* Si0.34375Ge0.65625/Si0.9375Sn0.0625 on AlAs0.625P0.375(001): ML-HSE06+SOC (remark: this method failed a lab check) hole barrier from the first layer into the second 0.33 eV
* ZnSe1−xTex (x = 0.75)/MgS0.1875Se0.75Te0.0625, coherently strained to (110)-oriented MgS0.6875Se0.3125: ML-HSE06+SOC (remark: this method failed a lab check) hole barrier from the first layer into the second 1.51 eV